According to ML-r2SCAN, Na₂PrZr₂BiO₈ (P4/nmm) (remark: without LO-TO splitting) has a highest-frequency Γ mode without LO–TO splitting of 780 cm-1.
At the ML-r2SCAN level, AlBO3 (R-3c) (remark: without LO-TO splitting) shows a highest-frequency Γ mode without LO–TO splitting of 1281 cm-1.
At the ML-r2SCANh level, CsGdZnTe3 (P-6) (remark: without LO-TO splitting) shows a highest-frequency Γ mode without LO–TO splitting of 185 cm-1.
At the ML-r2SCAN level, SrMnGe (Pnma) (remark: without LO-TO splitting) shows a highest-frequency Γ mode without LO–TO splitting of 207 cm-1.
According to ML-r2SCAN+rVV10, Na₁₇PaTi₇Zn₇Cd₂S₃₄ (P1̄) (remark: without LO-TO splitting) has a highest-frequency Γ mode without LO–TO splitting of 443 cm-1.
At the ML-r2SCAN+rVV10 level, CsVS₂ (C2/c) (remark: without LO-TO splitting) shows a highest-frequency Γ mode without LO–TO splitting of 449 cm-1.
According to ML-r2SCAN+U, Sr3Fe2O5I2 (I4/mmm) (remark: without LO-TO splitting) has a highest-frequency Γ mode without LO–TO splitting of 725 cm-1.
At the ML-r2SCAN level, Li₅Mn₈TeAsO₂₂ (Imm2) (remark: without LO-TO splitting) shows a highest-frequency Γ mode without LO–TO splitting of 793 cm-1.
According to ML-r2SCAN, SrSb2O6 (P-31m) (remark: without LO-TO splitting) has a highest-frequency Γ mode without LO–TO splitting of 674 cm-1.
At the ML-r2SCAN level, Ta3P6AtO24 (R3) (remark: without LO-TO splitting) shows a highest-frequency Γ mode without LO–TO splitting of 1288 cm-1.
At the ML-r2SCAN level, BeAl₄P₄Se (Pmn2₁) (remark: without LO-TO splitting) shows a highest-frequency Γ mode without LO–TO splitting of 545 cm-1.
According to ML-r2SCAN, Fe₃Ga (Pm3̄n) (remark: without LO-TO splitting) has a highest-frequency Γ mode without LO–TO splitting of 304 cm-1.
According to ML-r2SCAN, Ba₃Ac₄ZrC₂O₁₅ (P1) (remark: without LO-TO splitting) has a highest-frequency Γ mode without LO–TO splitting of 1467 cm-1.
At the ML-r2SCAN+rVV10 level, La₂Te₄SeAs (Amm2) (remark: without LO-TO splitting) shows a highest-frequency Γ mode without LO–TO splitting of 192 cm-1.
According to ML-r2SCAN+rVV10, C₆H₈F₅NS (P1̄) (remark: without LO-TO splitting) has a highest-frequency Γ mode without LO–TO splitting of 3068 cm-1.
According to ML-PBEsol+U, Ir₃OF₅ (C2/m) (remark: without LO-TO splitting) has a highest-frequency Γ mode without LO–TO splitting of 684 cm-1.